| Formula | Symmetry | Case | Method | Remark | Result |
|---|---|---|---|---|---|
| amorphous Ge53Ta47 oxide | - | - | ML-r2SCAN with HSE06's shift | a learned potential made the glass; this method failed a lab check | estimated optical band gap (Tauc) 5.0 eV |
| Cd6S8Si | F-43m, cubic | - | ML-r2SCAN+rVV10 | - | E_f -0.7 eV atom⁻¹ |
| Y2Sn2Te5 | P-3m1 | neutral Te vacancy, Te-rich | ML-HSE06+D3 | - | defect formation energy 2.6 eV |
| MoNb2Ni4O12 | R-3, rhombohedral | temperature: 300 | ML-r2SCAN meta-GGA | - | isotopically pure average lattice thermal conductivity at 300 K (r2SCAN, BTE) 5 W m⁻¹ K⁻¹ |
| Zr in Rh at 600 K | - | - | ML-r2SCAN meta-GGA | - | free energy change per solute atom on segregation from the bulk to grain boundaries -0.6 eV |
| Ga3La4S2Se2 | P-62m, hexagonal | - | ML-r2SCAN+rVV10 | - | unscreened plasma frequency 2.5 eV |
| (11-22)-oriented LaNa2 surface | P6/mmm, hexagonal | - | ML-r2SCAN meta-GGA | - | workfunction 2.8 eV |
| (001)-oriented Cu2NiTi surface | Pmmn, orthorhombic | - | ML-RPBE | - | RPBE ΔE_ads(*O) -1.0 eV |
| ordered Sn0.5Ge0.5S | Pca2_1, orthorhombic | - | ML-r2SCAN meta-GGA | without LO-TO splitting | highest optical phonon frequency at Γ 319 1/cm |
| ordered InAs0.25P0.75 | P-43m, cubic | (As_In + In_As) defect complex, charge: 0 | ML-r2SCAN meta-GGA | - | formation energy of a pair of neighbouring anti-site defects 3.1 eV |
| ZrRh3 on Si(001), with segregated W | - | - | ML-r2SCAN with HSE06 band edges | this method failed a lab check | electron Schottky barrier 0.6 eV |
| KLaSi | Pmmn, orthorhombic | - | ML-r2SCAN meta-GGA | - | incompressibility 19 GPa |